{"formula": "monoclinic AlGeMnPdSb", "sg": "P21/m", "xc": "ML-r2SCAN+rVV10", "volume [Å³ per atom]": 18.2}